Surrogate-model predictions

Compound & Theory & Remark & Work of separation [J/m^2] \\
\hline
R-3m NaYS2(0001) on P-3m1 CaCd2As2(0001) & estimated r²SCAN+rVV10 & - & 0.51 \\
film of Ta₂N(10-10) on Sb(0001) & estimated r²SCAN+rVV10 & - & 1.82 \\
Fm-3m TaN(100) on P4/nmm LaSF(001) & estimated r²SCAN+rVV10 & this method failed a lab check: work of separation & 1.17 \\
Pm-3m ScPt3(111) on P3221 SiO2(10-10) & estimated r²SCAN+rVV10 & this method failed a lab check: work of separation & 2.84 \\
film of Zr₂Si(001) on In(001) & estimated r²SCAN+rVV10 & - & 2.64 \\
Pm-3n Nb3Te(100) on Fm-3m BaF2(111) & estimated r²SCAN+rVV10 & this method failed a lab check: work of separation & 0.76 \\
film of NbTe₂(20-1) on Al₂TiO₅(010) & estimated r²SCAN+rVV10 & this method failed a lab check: work of separation & 0.37 \\
In(101) on LiYF4(101) (scheelite structure) & estimated r²SCAN+rVV10 & this method failed a lab check: a work of adhesion's change between two substrates & 0.29 \\
film of HfSiS(001) on ZrSi₂(010) & estimated r²SCAN+rVV10 & - & 2.4 \\
film of TaN(10-10) [P-6m2] on Ba₃TiS₅(001) & estimated r²SCAN+rVV10 & this method failed a lab check: work of separation & 1.1 \\
C2/m CoGe(110) on Fm-3m TbTe(100) & estimated r²SCAN+rVV10 & - & 1.7 \\
film of HfN(100) on triclinic HfZrO₄(001) [baddeleyite (001)] & estimated r²SCAN+rVV10 & this method failed a lab check: work of separation & 2.32 \\
film of HoS(100) on K₃OI(100) & estimated r²SCAN+rVV10 & this method failed a lab check: work of separation & 1.36 \\
film of TiGa₃(001) on Xe(111) & estimated r²SCAN+rVV10 & this method failed a lab check: work of separation & 0.28 \\
film of Zr₅Te₄(100) on TmTl(110) & estimated r²SCAN+rVV10 & - & 1.25 \\
film of Sr(0001) on ZrIr₃(111) & estimated r²SCAN+rVV10 & - & 2.47 \\